Q: What does ML-r²SCAN+rVV10 give for Nb3TlO8 (Cmm2)?
A: The mean electron mass is 1.79 m_e.

Q: What does ML-r²SCAN with HSE06 band edges give for a nickel-for-tin substitution in Sn2ZnBeAs4 (I-4) (in the growth limit that most favours this defect) (remark: further charges may be stable)?
A: The formation energy with Fermi level in mid gap is 1.52 eV.